Surrogate-model predictions

{"compound": "4H-SiC", "space_group": "P63mc", "system": "As on Si's site next to O on Si's site", "method": "estimated HSE06 hybrid DFT", "binding energy (positive if they attract) (As_Si(+1) + O_Si(-2) → As_Si–O_Si(-1)) [eV]": 1.55}